Learned estimates of DFT results (not calculations):

| Formula | Space group | Method | Volume-normalised absorption cross-section of a small spherical particle in water over 400–700 nm [μm²/μm³] |
|---|---|---|---|
| Mg8IrPd2 | C2/m | ML-r2SCAN meta-GGA | 22.1 |
| Mg16Zn5Co6Cu3Pt4 | R-3m | ML-r2SCAN meta-GGA | 17.7 |
| Y3TaN4 | C2/m | ML-r2SCAN meta-GGA | 30.4 |
| Ag3ZnAl4 | Immm | ML-r2SCAN meta-GGA | 9.2 |
| Ta4Ti2Nb5SiAg | P-3m1 | ML-r2SCAN meta-GGA | 14.1 |
| BiIrO4 | Cmcm | ML-r2SCAN meta-GGA | 12.9 |
| Pd8Si2S | C2/m | ML-r2SCAN meta-GGA | 17.7 |
| Cs4Zn7As7 | Cmcm | ML-r2SCAN+rVV10 | 5.12 |
| CuSnGa5 | P4/mmm | ML-r2SCAN meta-GGA | 4.48 |
| Ce2Ni2Cu2InGa | P-4m2 | ML-r2SCAN meta-GGA | 17.7 |
| La3Ni7Sn12Os3Se2 | Imm2 | ML-r2SCAN meta-GGA | 12.0 |
| Ca3Ni2 | R-3 | ML-r2SCAN meta-GGA | 25.0 |